Task: estimate the ML-r2SCAN+rVV10 result for a-Se-Te-Ga-Ge (40 at.% Te, 15 at.% Ga and 4 at.% Ge, balance Se) (remark: a learned potential made the glass).
Answer: elastic modulus (E) 21 GPa

Task: estimate the ML-r²SCAN result for amorphous calcium lead lanthanum aluminum oxide (Ca0.48Pb0.25La0.15Al0.12O1.135) (remark: a learned potential made the glass).
Answer: total dielectric constant (electronic + ionic) 17

Q: What does ML-r²SCAN give for MgZnF4 (space group I-4m2)?
A: The B0 is 94 GPa.

Q: What does ML-HSE06+SOC give for the Ga0.6875In0.3125As–ZnS heterointerface, strained to Ge (001) (remark: this method failed a lab check)?
A: The Ev(In0.3125Ga0.6875As) - Ev(ZnS) is 1.4 eV.

Task: estimate the ML-r2SCAN+rVV10 result for MgGeSe2 (space group Pmmn).
Answer: B0 60 GPa

Q: What does ML-HSE06 give for the (10-10) surface of La3MgVS7 (space group P63) (from the bulk band edges)?
A: The ionization energy is 4.8 eV.

Q: What does ML-r2SCAN with hybrid band edges give for the a-Zr0.9Sc0.1O1.95/AlGaAs2 heterojunction (remark: a learned potential made the glass; this method failed a lab check)?
A: The Ec(Zr0.9Sc0.1O1.95) - Ec(AlGaAs2) is 0.8 eV.

Task: estimate the ML-r2SCAN+U result for Al2MoBO6 (space group Pnma).
Answer: formation energy -2.8 eV per atom

Task: estimate the ML-r2SCAN with HSE06 band edges result for promethium on the indium site (Pm_In) in In5As3P2O20 (space group P-1) (remark: further charges may be stable; 4f levels left out).
Answer: (−1/0) defect level above the top of the valence band 4.4 eV

Q: What does ML-HSE06 give for Li2CaGe2Te4 (space group R-3m)?
A: The predicted band gap Eg is 1.9 eV.

Q: What does ML-r²SCAN give for V11PtRhPb2Au (space group Pmmn)?
A: The predicted band gap Eg is 0.0 eV.

Q: What does ML-HSE06 give for Ce6B2C3Ag3 (space group P2/m)?
A: The predicted band gap Eg is 0.0 eV.

Q: What does ML-HSE06 give for iridium on the nitrogen site (Ir_N) in SrMgP3O2N5 (space group P21/c) (remark: further charges may be stable)?
A: The (0/+1) defect level above the top of the valence band is 1.6 eV.

Task: estimate the ML-r²SCAN result for MgCd2O3 (space group P-3m1).
Answer: static dielectric constant κ 16

Q: What does ML-r2SCAN+rVV10 give for tetragonal VNi3 (112) deposited on cubic GaAs (110) (remark: this method failed a lab check)?
A: The work of separation is 2.5 J/m^2.

Q: What does ML-r²SCAN give for an amorphous SiO2–HfO2 dielectric stack incorporating an interlayer of indium oxide (remark: a learned potential made the glass; this method failed a lab check; the HfO2 is largely crystalline)?
A: The Vth shift is -0.17 V.

Task: estimate the ML-r2SCAN on a learned potential's paths result for platinum vacancy (V_Pt) diffusion in Zn2Cu3Pt9Au6 (space group Cmcm) (path: the easiest).
Answer: barrier height for migration 1.3 eV

Task: estimate the ML-r²SCAN result for Ti2Rh5As (space group Pbam).
Answer: free-carrier plasma frequency 1.1 eV

Task: estimate the ML model of a dielectric-dependent hybrid+SOC result for the LaSc0.75Al0.25O3–Sr0.5Ba0.5TiO3 heterointerface, strained to KTa0.75Sb0.25O3 (001) (remark: this method failed a lab check).
Answer: Ec(Ba0.5Sr0.5TiO3) - Ec(LaAl0.25Sc0.75O3) -2.8 eV

Task: estimate the ML-HSE06 result for KCd2BO4 (space group I-42m).
Answer: formation energy -1.6 eV per atom

Q: What does ML-r²SCAN give for a (110) slab of cadmium silicon phosphide (CdSiP2) (space group I-42d)?
A: The ionization energy is 5.8 eV.

Task: estimate the ML model of the study of adsorption in HSE06 (starting from r2SCAN's structures) result for the (101) surface of RbIn3O5 (space group Pnma).
Answer: adsorption energy E_ads of N at the HSE06 level 2.6 eV

Task: estimate the ML-HSE06 result for LiMgGaF6 (space group P-31c).
Answer: predicted band gap Eg 9.1 eV

Q: What does ML-r²SCAN give for an amorphous SiO2/HfO2 stack with an oxide layer whose cations are 50% strontium and 50% yttrium at a combined areal density of 3.6×10¹⁴ cm⁻² (remark: a learned potential made the glass; this method failed a lab check; the HfO2 is largely crystalline)?
A: The Vth shift is -0.84 V.